Output of a DFT surrogate for possibly hypothetical materials (not first-principles results)

At the ML-r²SCAN level, the (01-12) surface of ZrAl4Zn5CuPd11 in R-3m shows a work function of 4.52 eV.
At the ML-r²SCAN+rVV10 level, WSSe monolayer (Se side down) contacted by zirconium(10$\bar{1}$0) shows a unrelaxed work of separation of 1.44 J/m².